Task: estimate the ML-r2SCAN meta-GGA result for a RuZr gate electrode on amorphous HfO2 (remark: a learned potential made the glass).
Answer: unrelaxed work of separation 3.27 J/m²

Task: estimate the ML-r2SCAN meta-GGA result for a crystalline Sc3TcN4 gate electrode on amorphous HfSiO4, interfacial oxygen 7 nm⁻² (remark: a learned potential made the glass).
Answer: unrelaxed work of separation 2.85 J/m²

Task: estimate the ML-r2SCAN meta-GGA result for a largely disordered Zn3Ir gate electrode on amorphous HfSiO4 (remark: a learned potential made the glass).
Answer: unrelaxed work of separation 1.00 J/m²

Q: What does ML-r2SCAN meta-GGA give for a Bi3V gate electrode on amorphous ZrO2 (remark: a learned potential made the glass)?
A: The unrelaxed work of separation is 0.36 J/m².

Q: What does ML-r2SCAN meta-GGA give for a PtSi3 gate electrode on amorphous HfO2, interfacial oxygen 4.5 nm⁻² (remark: a learned potential made the glass)?
A: The unrelaxed work of separation is 3.20 J/m².

Q: What does ML-r2SCAN meta-GGA give for MnPt on amorphous ZrO2 (remark: a learned potential made the glass)?
A: The unrelaxed work of separation is 2.13 J/m².

Q: What does ML-r2SCAN meta-GGA give for a crystalline TaTc gate electrode on amorphous Al2O3 (remark: a learned potential made the glass)?
A: The unrelaxed work of separation is 2.78 J/m².

Q: What does ML-r2SCAN meta-GGA give for crystalline Mo3Ti on amorphous Al2O3 with 7 O/nm² between them (remark: a learned potential made the glass)?
A: The unrelaxed work of separation is 1.82 J/m².

Q: What does ML-r2SCAN meta-GGA give for an AlW gate electrode on amorphous Al2O3 (remark: a learned potential made the glass)?
A: The unrelaxed work of separation is 1.71 J/m².

Task: estimate the ML-r2SCAN meta-GGA result for a ScNb gate electrode on amorphous ZrO2, interfacial oxygen 4.5 nm⁻² (remark: a learned potential made the glass).
Answer: unrelaxed work of separation 4.30 J/m²

Task: estimate the ML-r2SCAN meta-GGA result for a crystalline Ta3NbN4 gate electrode on amorphous HfO2 (remark: a learned potential made the glass).
Answer: unrelaxed work of separation 1.40 J/m²

Task: estimate the ML-r2SCAN meta-GGA result for a crystalline Hf3AlN4 gate electrode on amorphous HfSiO4 (remark: a learned potential made the glass).
Answer: unrelaxed work of separation 1.30 J/m²